Machine-learning estimates, not calculations

According to surrogate r2SCAN+rVV10, I4/mmm TaNi2(001) on I4/mmm OsAl2(001) (remark: this method failed a lab check: work of separation) has a W_sep of 4.9 J/m^2. At the surrogate r2SCAN+rVV10 level, a film of cubic SiGe(110) on cubic AlAs(100) shows a W_sep of 2.1 J/m^2. According to surrogate r2SCAN+rVV10, a film of hexagonal Pd2Si(0001) on trigonal MgO2H2(0001) (remark: this method failed a lab check: work of separation) has a W_sep of 0.6 J/m^2. According to surrogate r2SCAN+rVV10, a film of fcc Pt(111) on columbite MgNb2O6(100) (remark: this method failed a lab check: work of separation) has a W_sep of 1.1 J/m^2. According to surrogate r2SCAN+rVV10, a film of cubic HoTe(100) on orthorhombic IrSi(101) has a W_sep of 1.9 J/m^2. At the surrogate r2SCAN+rVV10 level, a film of C15 LuIr2(100) on orthorhombic Ba2ZnBi2(010) (remark: this method failed a lab check: work of separation) shows a W_sep of 2 J/m^2. At the surrogate r2SCAN+rVV10 level, a film of CsCl-type NdCd(111) on CsCl-type ThTe(110) shows a W_sep of 1.6 J/m^2. At the surrogate r2SCAN+rVV10 level, a film of chalcopyrite CuAlTe2(110) on tetragonal AgInS2(101) shows a W_sep of 0.5 J/m^2. According to surrogate r2SCAN+rVV10, a film of fcc Ag(110) on CsCl-type LiTl(110) has a W_sep of 1.7 J/m^2. At the surrogate r2SCAN+rVV10 level, a film of tetragonal PdHg(110) on cubic CdF2(111) (remark: this method failed a lab check: work of separation) shows a W_sep of 0.5 J/m^2. At the surrogate r2SCAN+rVV10 level, Li(110) on MoO2(100) (tugarinovite structure) (remark: this method has passed no lab check, and failed one on pairs that react) shows a W_sep of 2.4 J/m^2. At the surrogate r2SCAN+rVV10 level, a film of tetragonal FePd(001) on tetragonal BiOCl(001) (remark: this method failed a lab check: work of separation) shows a W_sep of 1.1 J/m^2. At the surrogate r2SCAN+rVV10 level, a film of hexagonal Hf(10-10) on MAX-phase Ti2GaN(10-10) shows a W_sep of 2.8 J/m^2. At the surrogate r2SCAN+rVV10 level, a film of hexagonal Nb3Se4(11-20) on cubic Mo3Ga(100) shows a W_sep of 2.1 J/m^2. At the surrogate r2SCAN+rVV10 level, a film of benitoite-type BaTiSi3O9(0001) on hexagonal MoS2(0001) shows a W_sep of 0.3 J/m^2. At the surrogate r2SCAN+rVV10 level, a film of monoclinic TaAs2(10-1) on cubic MgAg(100) shows a W_sep of 1.7 J/m^2. According to surrogate r2SCAN+rVV10, a film of orthorhombic InGaN2(100) [wurtzite (11-20)] on antifluorite K2S(111) has a W_sep of 0.6 J/m^2. According to surrogate r2SCAN+rVV10, a film of cubic Pd3Sn(110) on bcc Nb(110) has a W_sep of 4 J/m^2. At the surrogate r2SCAN+rVV10 level, a film of hexagonal MnAs(10-10) on cubic YZn(100) shows a W_sep of 2.5 J/m^2. According to surrogate r2SCAN+rVV10, a film of PbFCl-type NdSF(001) on tetragonal PrOI(001) has a W_sep of 0.5 J/m^2. At the surrogate r2SCAN+rVV10 level, Al(111) in contact with CoSi(110) (remark: this method has passed no lab check, and failed one on pairs that react) shows a W_sep of 2.3 J/m^2. According to surrogate r2SCAN+rVV10, a film of orthorhombic Pt3Ge2(001) on fcc Pd(111) has a W_sep of 2.8 J/m^2. According to surrogate r2SCAN+rVV10, a film of tetragonal Hf2Ge(101) on orthorhombic RuB2(110) has a W_sep of 3.5 J/m^2. According to surrogate r2SCAN+rVV10, a film of oP10-CrB4(101) on tetragonal NbAs(001) has a W_sep of 4.3 J/m^2.